* half-Heusler TmNiSb(110)/cubic SnTe(110) heterostructure: ML-r2SCAN+rVV10 with HSE06 band edges (remark: 4f levels left out) valence band discontinuity ΔEv (positive if higher in TmNiSb) -0.1 eV
* cubic CsH(100)/orthorhombic Si2CN4(100) heterostructure: ML-r2SCAN+rVV10 with HSE06 band edges valence band discontinuity ΔEv (positive if higher in CsH) 2.1 eV
* NaCl-type NaI(100)/tetragonal NdOBr(001) heterostructure: ML-r2SCAN+rVV10 with HSE06 band edges (remark: 4f levels left out) valence band discontinuity ΔEv (positive if higher in NaI) 1.5 eV
* hexagonal MoSe2(0001)/monoclinic La2SiO5(10-1) heterostructure: ML-r2SCAN+rVV10 with HSE06 band edges valence band discontinuity ΔEv (positive if higher in MoSe2) 1.6 eV